{"formula": "monoclinic Ca2Sn2SbAsS2", "sg": "No. 5", "xc": "ML-r2SCAN meta-GGA", "ρ(300 K) [μΩ-cm]": 53}
{"formula": "PrYPt", "sg": "Pnma", "xc": "ML-r2SCAN meta-GGA", "ρ(300 K) [μΩ-cm]": 116}
{"formula": "tetragonal Ca2MgGe2", "sg": "No. 127", "xc": "ML-r2SCAN meta-GGA", "ρ(300 K) [μΩ-cm]": 43.0}
{"formula": "monoclinic Sc5Ge4", "sg": "No. 12", "xc": "ML-r2SCAN meta-GGA", "ρ(300 K) [μΩ-cm]": 94}
{"formula": "hexagonal Sc3InC2", "sg": "No. 194", "xc": "ML-r2SCAN meta-GGA", "ρ(300 K) [μΩ-cm]": 22.7}
{"formula": "tetragonal Mg3Fe2O7", "sg": "No. 139", "xc": "ML-DFT (PBEsol)", "ρ(300 K) [μΩ-cm]": 50}
{"formula": "tetragonal ZrGeTe", "sg": "No. 129", "xc": "ML-r2SCAN meta-GGA", "ρ(300 K) [μΩ-cm]": 20.9}
{"formula": "In6Cu21Au4", "sg": "P4mm", "xc": "ML-r2SCAN meta-GGA", "ρ(300 K) [μΩ-cm]": 7.4}
{"formula": "tetragonal Li2Y15Mg3Pd20", "sg": "No. 107", "xc": "ML-r2SCAN meta-GGA", "ρ(300 K) [μΩ-cm]": 18.2}
{"formula": "cubic Ca6Mg2Ir", "sg": "No. 225", "xc": "ML-r2SCAN meta-GGA", "ρ(300 K) [μΩ-cm]": 24.3}
{"formula": "Sc8InS4", "sg": "I4/m", "xc": "ML-r2SCAN meta-GGA", "ρ(300 K) [μΩ-cm]": 56}
{"formula": "orthorhombic LaMnIn4", "sg": "No. 51", "xc": "ML-r2SCAN meta-GGA", "ρ(300 K) [μΩ-cm]": 70}
{"formula": "Ti4Ga3", "sg": "P6/mmm", "xc": "ML-r2SCAN meta-GGA", "ρ(300 K) [μΩ-cm]": 21.6}
{"formula": "trigonal Co2Be2Rh", "sg": "No. 164", "xc": "ML-r2SCAN meta-GGA", "ρ(300 K) [μΩ-cm]": 8.5}
{"formula": "Ca2NbBi3", "sg": "P4/mmm", "xc": "ML-r2SCAN meta-GGA", "ρ(300 K) [μΩ-cm]": 41.1}
{"formula": "trigonal U2PN2", "sg": "No. 164", "xc": "ML-r2SCAN meta-GGA", "ρ(300 K) [μΩ-cm]": 78}
{"formula": "tetragonal Mg2Zn2In", "sg": "No. 127", "xc": "ML-r2SCAN meta-GGA", "ρ(300 K) [μΩ-cm]": 9.7}
{"formula": "rhombohedral Mg18Ti2Co3Ru9W4", "sg": "No. 166", "xc": "ML-r2SCAN meta-GGA", "ρ(300 K) [μΩ-cm]": 47}
{"formula": "orthorhombic TiLuB2", "sg": "No. 38", "xc": "ML-r2SCAN meta-GGA", "ρ(300 K) [μΩ-cm]": 28.3}
{"formula": "Li3Th4Ge9C13N3", "sg": "I4/mmm", "xc": "ML-r2SCAN meta-GGA", "ρ(300 K) [μΩ-cm]": 26.2}
{"formula": "trigonal Zn3In7Si6C2", "sg": "No. 164", "xc": "ML-r2SCAN meta-GGA", "ρ(300 K) [μΩ-cm]": 33.7}
{"formula": "hexagonal Pd3N", "sg": "No. 182", "xc": "ML-r2SCAN meta-GGA", "ρ(300 K) [μΩ-cm]": 32.8}
{"formula": "OCu2Ge2", "sg": "I4/mmm", "xc": "ML-r2SCAN meta-GGA", "ρ(300 K) [μΩ-cm]": 22.7}
{"formula": "tetragonal LiPaPd6", "sg": "No. 123", "xc": "ML-r2SCAN meta-GGA", "ρ(300 K) [μΩ-cm]": 14.7}